Estimates for ideal, clean interfaces

| compound | theory | remark | interface separation energy [J m⁻²] |
|---|---|---|---|
| Pnma PdSi(111) on Cmmm Ta5B6(010) | ML-estimated r2SCAN+rVV10 | - | 3.7 |
| Pm-3m YAg(110) on P-3c1 Mg4Ta2O9(0001) | ML-estimated r2SCAN+rVV10 | this method failed a lab check: work of separation | 1.16 |